# Surrogate-model predictions for known or invented materials (not first-principles results)

ML-r2SCAN with HSE06 band edges run on triclinic magnesium pyrovanadate, interstitial oxygen (remark: further charges may be stable) finished: (+/0) charge transition level above the VBM = 1.60 eV